Estimates, from a fitted model

Subject: AlInAs2 ML-estimated elastic constant c11
Hi, the value is 106 GPa. Subject: Fe2.414Cr0.426O4 ML-estimated elastic constant c11
Hi, the value is 297 GPa. Subject: AlVCu2 ML-estimated elastic constant c11
Hi, the value is 164 GPa.